Surrogate-model predictions

body-centered cubic niobium(100)/tetragonal BaAl2Te4(100) interface by ML-predicted r2SCAN+rVV10 (remark: this method failed a lab check: work of separation) -> work of separation 1.9 J/m²
face-centered cubic nickel(111)/cubic barium selenide (100) interface by ML-predicted r2SCAN+rVV10 (remark: this method failed a lab check: work of separation) -> work of separation 1.1 J/m²
hexagonal cadmium(0001)/hexagonal hafnium(10-11) interface by ML-predicted r2SCAN+rVV10 -> work of separation 2.5 J/m²
R-3m HgIn(01-12) on Fm-3m LiBr(100) by ML-predicted r2SCAN+rVV10 (remark: this method failed a lab check: work of separation) -> work of separation 0.3 J/m²
hexagonal cadmium sulfide (10-10)/cubic thorium dioxide (111) interface by ML-predicted r2SCAN+rVV10 -> work of separation 0.9 J/m²
P63/mmc Dy(10-10) on Fd-3m HfW2(100) by ML-predicted r2SCAN+rVV10 -> work of separation 3.9 J/m²
P-421c Pd4Se(100) on Im-3m Na(111) by ML-predicted r2SCAN+rVV10 -> work of separation 2 J/m²
cubic TaIr3(111)/orthorhombic platinum tetrafluoride (010) interface by ML-predicted r2SCAN+rVV10 (remark: this method failed a lab check: work of separation) -> work of separation 3.3 J/m²
cubic calcium fluoride (110)/cubic carbon(100) interface by ML-predicted r2SCAN+rVV10 -> work of separation 0.6 J/m²
titanium disilicide (010) (Cmcm)/tetragonal bismuth oxyselenide (101) interface by ML-predicted r2SCAN+rVV10 (remark: this method failed a lab check: work of separation) -> work of separation 1.9 J/m²
CuAu(101) on NbO(110) (niobium monoxide structure) by ML-predicted r2SCAN+rVV10 (remark: this method has passed no lab check, and failed one on pairs that react) -> work of separation 2.5 J/m²
Pa-3 PdAs2(111) on P63mc CdSe(0001)A by ML-predicted r2SCAN+rVV10 (remark: this method failed a lab check: work of separation) -> work of separation 1 J/m²